Values estimated by a neural network for materials that may not exist (not calculations).

ML-r²SCAN+rVV10 predicts that F-43m GaP(110) on P63/mmc Al5C3N(0001) (remark: this method failed a lab check) has a separation work of 0.47 J m-2.
ML-r²SCAN+rVV10 predicts that tetragonal Sn(100)/cubic MgS(100) (remark: this method failed a lab check) has a separation work of 0.40 J m-2.
ML-r²SCAN+rVV10 predicts that rhombohedral BaTiO3(11-20)/cubic BaMoO3(100) (remark: this method failed a lab check) has a separation work of 1.61 J m-2.
ML-r²SCAN+rVV10 gives sulvanite-type Cu3VSe4(110)/cubic Si(110), fit 3 (remark: this method failed a lab check) a separation work of 1.23 J m-2.
ML-r²SCAN+rVV10 gives cubic Rb2S(111)/SiO2(001) [I-42d] (remark: this method failed a lab check) a separation work of 0.89 J m-2.
ML-r²SCAN+rVV10 gives λ-LaBO3(101)/rhombohedral AlF3(0001) (remark: this method failed a lab check) a separation work of 1.27 J m-2.
ML-r²SCAN+rVV10 predicts that monoclinic HfS3(001)/orthorhombic LaOS(201) (remark: this method failed a lab check) has a separation work of 0.44 J m-2.
ML-r²SCAN+rVV10 predicts that R-3m RbTmO2(0001) on Pbcn CaB2O4(101) (remark: this method failed a lab check) has a separation work of 0.22 J m-2.
ML-r²SCAN+rVV10 gives B2 TiRe(110)/C-type Gd2O3(110) (remark: this method failed a lab check) a separation work of 1.74 J m-2.
ML-r²SCAN+rVV10 gives P212121 GeF2(011) on P42/mnm SnO2(100), fit 3 (remark: this method failed a lab check) a separation work of 0.80 J m-2.
ML-r²SCAN+rVV10 predicts that cubic CaTe(100)/trigonal Si3N4(10-10) (remark: this method failed a lab check) has a separation work of 1.25 J m-2.
ML-r²SCAN+rVV10 gives orthorhombic MgTi2O5(001)/hexagonal WC(10-10) (remark: this method failed a lab check) a separation work of 0.95 J m-2.
ML-r²SCAN+rVV10 gives F-43m AlAs(110) on C2/c CaGa4O7(100) (remark: this method failed a lab check) a separation work of 1.72 J m-2.
ML-r²SCAN+rVV10 predicts that F-43m TiPtGe(110) on Fm-3m PbS(100), fit 2 (remark: this method failed a lab check) has a separation work of 1.64 J m-2.
ML-r²SCAN+rVV10 predicts that P4/nmm TaMoN(001) on C2221 Y3TaO7(110) (remark: this method failed a lab check) has a separation work of 1.66 J m-2.
ML-r²SCAN+rVV10 gives orthorhombic FeAl6(001)/hexagonal Nb2AlC(0001) (remark: this method failed a lab check) a separation work of 4.18 J m-2.
ML-r²SCAN+rVV10 predicts that Pnma PtSi(100) on P-3m1 AgScSe2(10-12) (remark: this method failed a lab check) has a separation work of 1.47 J m-2.
ML-r²SCAN+rVV10 gives cubic TiC(100)/tetragonal CdZnTe2(100) [zincblende (110)] (remark: this method failed a lab check) a separation work of 0.51 J m-2.
ML-r²SCAN+rVV10 gives rhombohedral Ni3S2(01-12)/cubic Cs2TeCl6(111) (remark: this method failed a lab check) a separation work of 0.39 J m-2.
ML-r²SCAN+rVV10 gives monoclinic Bi2In4S9(101)/hexagonal MoS2(0001) (remark: this method failed a lab check) a separation work of 0.24 J m-2.
ML-r²SCAN+rVV10 predicts that Fd-3m Si(100) on R-3m La2GeI2(0001) (remark: this method failed a lab check) has a separation work of 0.36 J m-2.
ML-r²SCAN+rVV10 predicts that cubic BaO(100)/cubic InP(111)A, fit 2 (remark: this method failed a lab check) has a separation work of 0.98 J m-2.
ML-r²SCAN+rVV10 predicts that hexagonal Ru(10-10)/orthorhombic Bi2SiO5(110) (remark: this method failed a lab check) has a separation work of 1.65 J m-2.
ML-r²SCAN+rVV10 predicts that CsCl-type SmRh(100)/trigonal InPO4(01-12) (remark: this method failed a lab check) has a separation work of 2.72 J m-2.